cubic YIn₇Al₂₄P₃₂ (P4̄3m), substitutional Se impurity at the P site (SeP) by ML-HSE06 (remark: further charges may be stable) → transition level above valence band (0/-1) 2.51 eV